Estimates, from a fitted model

For each compound: ML-estimated band gap [eV]; ML-estimated coefficient of thermal conductivity [W m⁻¹ K⁻¹]; ML-estimated modulus of rigidity [GPa]; ML-estimated bulk modulus B [GPa]
NaY0.15Sc0.85Se2O6 | 5.4 1.85 24 41
CaMg2P2 | 2.1 6.7 43 58
BiCl6Cs2Rb | 3.3 0.381 7.7 15
CuK2Se4Sr | 1.3 0.86 14 27
Ni3Ti2O5F4 | 3.0 3.49 64 140
As4Ga4SZn | 1.6 6.9 42 74
Cs2Tl0.05Rb0.95FeF6 | 3.8 1.10 14 34
AgCdSe3Y | 1.9 0.86 20 52
BaSbS2Cl | 2.4 0.78 15 29
Zn2NCl0.8Br0.2 | 3.2 3.45 32 74
Li2Mn0.2Zn0.8AlF7 | 7.2 2.77 37 79
Na1.97Tl0.03In2SiTe6 | 1.7 0.64 9 19
monoclinic CaLa2O6Zr (P21/c) | 5.1 2.90 69 130
Li2Ti0.95Ge0.05O3 | 3.8 2.77 76 110
Mn0.95Zn0.05WO4 | 2.8 2.95 52 140
Zn0.94Mn0.06S | 3.5 8.3 31 77
K6Au1.5Nb2.5S25 | 1.8 0.90 10 19
O12Pr2S3 | 7.0 1.96 29 58
CaCd4MnS6 | 2.6 1.76 20 59
GeHoKS4 | 3.1 1.42 16 29
Pr4Be2S3NCl7 | 3.9 1.13 23 48
Li2Nd2SiTe6 | 1.1 0.77 18 33
DyKTe2 | 2.3 1.88 19 30
Tl0.7In0.8Sn0.3Se2 | 1.6 0.421 13 26
GeIn5MnSb5Te5 | 0.52 1.04 17 35
SrLi12MnN6 | 1.6 3.44 48 69
MnNa4Se6Si2 | 2.4 1.03 15 30
K2La2S10Ti3 | 1.3 0.82 22 40
AgCs2I10SnY | 1.9 0.276 5.9 11
FeNa2S4Sn | 1.6 1.74 14 35
Cs0.92Ho0.08 | 2.7 7.2 1.0 2.4
Cd0.97Ni0.03S | 2.5 7.8 17 61